Estimated by a model fitted to DFT

{"compound": "Ce(001) on Li2CO3(001) (zabuyelite structure)", "method": "ML-estimated r2SCAN+rVV10", "remark": "this method failed a lab check: a work of adhesion's change between two substrates", "work of separation [J/m²]": 0.47}
{"compound": "Ni2Si(001) deposited on Hf(10-11)", "method": "ML-estimated r2SCAN+rVV10", "work of separation [J/m²]": 5.22}
{"compound": "Ni2B(112) (CuAl2 structure) covered by Hf(0001)", "method": "ML-estimated r2SCAN+rVV10", "remark": "this method has passed no lab check, and failed one on pairs that react", "work of separation [J/m²]": 5.01}
{"compound": "LuMg(100) deposited on HfN(100)", "method": "ML-estimated r2SCAN+rVV10", "work of separation [J/m²]": 2.4}
{"compound": "NbN(001) (rock salt structure) covered by W(110)", "method": "ML-estimated r2SCAN+rVV10", "remark": "this method has passed no lab check, and failed one on pairs that react", "work of separation [J/m²]": 3.45}
{"compound": "In2O3(11−20) (corundum structure) covered by W(110)", "method": "ML-estimated r2SCAN+rVV10", "remark": "this method failed a lab check: a work of adhesion's change between two substrates", "work of separation [J/m²]": 3.2}
{"compound": "Imma BaAg2(011) on P63/mmc MoSe2(0001)", "method": "ML-estimated r2SCAN+rVV10", "remark": "this method failed a lab check: work of separation", "work of separation [J/m²]": 0.77}
{"compound": "Pm-3m TiTc(100) on I4/mmm Pa(101)", "method": "ML-estimated r2SCAN+rVV10", "work of separation [J/m²]": 6.19}
{"compound": "Zn(0001) deposited on Ti3O(10-11)", "method": "ML-estimated r2SCAN+rVV10", "work of separation [J/m²]": 3.08}
{"compound": "MnBi(10-10) deposited on SrMg2N2(0001)", "method": "ML-estimated r2SCAN+rVV10", "remark": "this method failed a lab check: work of separation", "work of separation [J/m²]": 0.62}
{"compound": "Ni3N(0001) deposited on HfTe3(001)", "method": "ML-estimated r2SCAN+rVV10", "work of separation [J/m²]": 1.86}
{"compound": "Pm(0001) deposited on Ta2O5(100)", "method": "ML-estimated r2SCAN+rVV10", "remark": "this method failed a lab check: work of separation", "work of separation [J/m²]": 1.91}
{"compound": "Ti3AlC(100) deposited on TiB(001)", "method": "ML-estimated r2SCAN+rVV10", "work of separation [J/m²]": 5.71}
{"compound": "AlGaN2(010) [wurtzite (10-10)] deposited on SrCaSi(100)", "method": "ML-estimated r2SCAN+rVV10", "work of separation [J/m²]": 1.82}
{"compound": "BaMg2As2(10-11) deposited on Mg3Sb2(01-11)", "method": "ML-estimated r2SCAN+rVV10", "work of separation [J/m²]": 0.58}
{"compound": "Ni3Sn4(001) deposited on K2PdCl6(111)", "method": "ML-estimated r2SCAN+rVV10", "remark": "this method failed a lab check: work of separation", "work of separation [J/m²]": 0.92}